The (10-14) surface of CsRa3TaO6 (R-3c) (from the bulk band edges) was studied in ML-r2SCAN meta-GGA, where its VBM depth below vacuum equals 3.04 eV.